formula & symmetry & method & remark & result \\
\hline
a-Si$_{0.58}$Sc$_{0.19}$Ti$_{0.15}$Mg$_{0.08}$O$_{0.97}$N$_{0.57}$ & - & ML-hybrid DFT (HSE06) & a learned potential made the glass & predicted energy gap including band tails 3.3 eV \\
SrHfTeO$_6$ & P$\bar{1}$ & ML-r2SCAN+U & - & hole effective mass m$_p$* 7 m0 \\